Surrogate-model predictions

{"compound": "SrTiO3", "system": "P atom at an interstitial site, q = -1, tetragonal", "method": "estimated r2SCAN", "hopping barrier for long-range diffusion [eV]": 1.23}
{"compound": "TiO2", "space_group": "I41/amd", "system": "Ta_Ti with a neighbouring V_Ti [-3], anatase", "method": "estimated r2SCAN", "migration barrier [eV]": 2.77}
{"compound": "wurtzite GaN", "system": "N substituting for Ga adjacent to one Te atom in place of a host N atom", "method": "ML-HSE06", "charge-neutral pair binding energy [eV]": 3.1}
{"compound": "zinc-blende GaAs", "system": "Ta on Ga's site next to a vacancy of As", "method": "surrogate HSE06", "defect-pair binding energy for Ta_Ga(+1) + v_As(+1) → Ta_Ga–v_As(+2) [eV]": 0.5}
{"compound": "baddeleyite (zirconium dioxide)", "system": "zirconium-site calcium next to vanadium in an interstitial position", "method": "surrogate hybrid DFT (HSE06)", "pairing energy (Ca_{Zr}′′ + vanadium_{i}′ ⇌ (Ca_{Zr}–vanadium_{i})′′′, positive = bound) [eV]": 0}
{"compound": "3C-SiC", "space_group": "F-43m", "system": "Be_Si-Mg_Si complex", "method": "ML-HSE06", "remark": "shallow levels aren't counted", "transition level below conduction band (-2/-3) [eV]": 0.59}
{"compound": "monoclinic HfO2", "system": "1NN complex of the Sr_Hf substitutional defect with the Cr_i defect", "method": "surrogate HSE06", "remark": "shallow levels aren't counted", "+1/0 ionization level above the VBM [eV]": 2.69}
{"compound": "zinc-blende InP", "space_group": "F-43m", "system": "Fe at an interstitial site as a nearest neighbour of P substituting for In", "method": "surrogate HSE06", "remark": "shallow levels aren't counted", "E(+2/+1) − E_VBM [eV]": 0.69}
{"compound": "bixbyite In2O3", "system": "C on O's site next to Sr on In's site", "method": "ML-predicted HSE06", "remark": "shallow levels aren't counted", "ε(+3/+1) referenced to the valence band edge [eV]": 2.56}
{"compound": "HfZrO4", "space_group": "Pc", "system": "single Sc atom replacing Zr and Ta substituting for Hf side by side, an ordered alloy", "method": "estimated HSE06", "binding energy (positive if they attract) (Fermi level at the host's own trapped hole's level) [eV]": -0.05}
{"compound": "diamond cubic Si", "space_group": "Fd-3m", "system": "complex of F replacing a Si atom and S in place of one Si atom", "method": "ML-estimated HSE06", "binding energy at E_F = the valence band's top [eV]": 1.36}
{"compound": "ZnO", "system": "diffusing S interstitials [-2], wurtzite", "method": "ML-estimated HSE06", "migration barrier [eV]": 1.06}
{"compound": "hexagonal La2O3", "space_group": "P-3m1", "system": "nearest-neighbor pair of a Co interstitial and an extra, interstitial Be atom", "method": "ML-HSE06", "binding energy (positive if they attract) (Be_i(0) + Co_i(0) → Be_i–Co_i(0)) [eV]": 0.31}
{"compound": "rock-salt TiC", "system": "Hf_Ti–V_Ti complex", "method": "ML-predicted r2SCAN", "migration barrier [eV]": 5.2}
{"compound": "monoclinic Ga2O3", "system": "nearest-neighbor pair of a S_O substitution and Mo substituting for Ga", "method": "ML-HSE06", "remark": "shallow levels aren't counted", "transition level above valence band (+1/0) [eV]": 3.06}
{"compound": "C", "space_group": "Fd-3m", "system": "first-neighbour pair formed by a single Ge atom replacing C and a single F interstitial", "method": "estimated HSE06", "binding energy (positive if they attract) (Ge_C(0) + F_i(-1) → Ge_C–F_i(-1)) [eV]": -0.27}